Estimated by a model fitted to DFT

{"compound": "Zr (0001) deposited on NdCd (110)", "method": "ML-estimated r²SCAN+rVV10", "work of separation per unit area [J/m2]": 2.55}
{"compound": "NbO (100) deposited on MoB2 (10-14)", "method": "ML-estimated r²SCAN+rVV10", "work of separation per unit area [J/m2]": 3.97}
{"compound": "PtTe (0001) deposited on SrCaGe (100)", "method": "ML-estimated r²SCAN+rVV10", "remark": "this method failed a lab check: work of separation", "work of separation per unit area [J/m2]": 0.99}
{"compound": "Zr3Te (100) deposited on Pt (100)", "method": "ML-estimated r²SCAN+rVV10", "work of separation per unit area [J/m2]": 4.79}
{"compound": "TeO3 (0001) deposited on CaPtF6 (01-12)", "method": "ML-estimated r²SCAN+rVV10", "work of separation per unit area [J/m2]": 0.41}
{"compound": "AlTi4N3 (0001) deposited on PbBr2 (001)", "method": "ML-estimated r²SCAN+rVV10", "remark": "this method failed a lab check: work of separation", "work of separation per unit area [J/m2]": 1.97}
{"compound": "Pm-3n V3Ge(100) on P4/mmm CoPt(001)", "method": "ML-estimated r²SCAN+rVV10", "work of separation per unit area [J/m2]": 4.4}
{"compound": "TaRu (111) deposited on Rb2CaH4 (001)", "method": "ML-estimated r²SCAN+rVV10", "remark": "this method failed a lab check: work of separation", "work of separation per unit area [J/m2]": 0.95}
{"compound": "LiGa (111) deposited on YbSi2 (10-11)", "method": "ML-estimated r²SCAN+rVV10", "work of separation per unit area [J/m2]": 1.1}
{"compound": "NbRh3 (100) deposited on Ta2N (0001)", "method": "ML-estimated r²SCAN+rVV10", "work of separation per unit area [J/m2]": 6.34}
{"compound": "CoSi2 (111) deposited on Gd2BiO2 (001)", "method": "ML-estimated r²SCAN+rVV10", "work of separation per unit area [J/m2]": 2.38}
{"compound": "P63/mmc InGaO3(11-20) on Pm-3m CsBr(100)", "method": "ML-estimated r²SCAN+rVV10", "work of separation per unit area [J/m2]": 0.5}